Surrogate-model predictions

* zinc-blende gallium antimonide in No. 216, migration of the O interstitial, 2- charge state: surrogate r2SCAN meta-GGA migration barrier 1.63 eV
* 4H-silicon carbide in No. 186, migration of the P interstitial, neutral charge state: surrogate r2SCAN meta-GGA migration barrier 1.59 eV